ML estimates (not calculations)

Calculations on Al<sub>2</sub>RuVO<sub>6</sub> (P1) with ML-r2SCAN+U yield a mean electron effective mass of 5.7 electron masses.
Calculations on ZrTiCd2O6 (#161) (T = 300 K) with ML-r2SCAN meta-GGA yield an isotopically pure lattice thermal conductivity of 3.12 W/(m K).
Calculations on non-crystalline Sb<sub>28</sub>Te<sub>38</sub>Se<sub>34</sub> with ML-r2SCAN with HSE06's shift (remark: a learned potential made the glass; this method failed a lab check) yield an estimated Tauc gap of 0.77 eV.
Calculations on Mg<sub>2</sub>Ir<sub>3</sub>Zn<sub>4</sub> (Fmmm) with ML-r2SCAN meta-GGA yield a formation energy of -0.29 eV per atom.
With ML-r2SCAN+rVV10 with HSE06 band edges, we obtain for Pb(111) on top of Zr-terminated SrZrO<sub>3</sub>(101) an electron barrier of 1.98 eV.
Calculations on Sr on K's site in K2Nb4O11 (R-3c) (in the growth that favours it most) with ML-r2SCAN with HSE06 band edges (remark: further charges may be stable) yield a formation energy with Fermi level in mid gap of -1.42 eV.
With ML-r2SCAN meta-GGA, we obtain for a (1 1 -1)-oriented LiRhTi<sub>2</sub>O<sub>6</sub> surface (C2/c) (from the bulk band edges) an ionization potential of 5.88 eV.
With ML-r2SCAN meta-GGA, we obtain for Y<sub>2</sub>PdMg<sub>3</sub> (Pmm2) a plasma frequency of 3.85 eV.
Calculations on a (11-20)-oriented W<sub>3</sub>P surface (R-3c) with ML-r2SCAN meta-GGA yield a work function of 4.31 eV.
Calculations on a (1 3 0)-oriented KPbBr<sub>3</sub> surface (Cmcm) with ML-r2SCAN+rVV10 yield an ionization potential of 6.11 eV.
With ML-r2SCAN meta-GGA, we obtain for Sr<sub>2</sub>InGe<sub>3</sub> (P3m1) an estimated band gap of 0.00 eV.
Calculations on a (0 1 0)-oriented AgZnGaS<sub>3</sub> surface (C222<sub>1</sub>) with ML-r2SCAN meta-GGA yield an ionization potential of 6.15 eV.
Calculations on GaPt on amorphous HfSiO4 with 2 O/nm² between them with ML-r2SCAN meta-GGA (remark: a learned potential made the glass; this method failed a lab check) yield an effective work function of 5.00 eV.
Calculations on Cs<sub>4</sub>HfTe<sub>4</sub>S<sub>4</sub> (I4<sub>1</sub>/amd) with ML-r2SCAN meta-GGA yield a bulk modulus of 13.6 GPa.
Calculations on a vacancy on the erbium sublattice in Er<sub>3</sub>CuSnS<sub>7</sub> (P6<sub>3</sub>) (at the defect's most favorable μ limit) with ML-r2SCAN with HSE06 band edges (remark: further charges may be stable) yield a formation energy with Fermi level in mid gap of 1.94 eV.
With ML-r2SCAN with HSE06's shift, we obtain for non-crystalline Si<sub>19</sub>Te<sub>62</sub>S<sub>19</sub> (remark: a learned potential made the glass; this method failed a lab check) an estimated Tauc gap of 0.77 eV.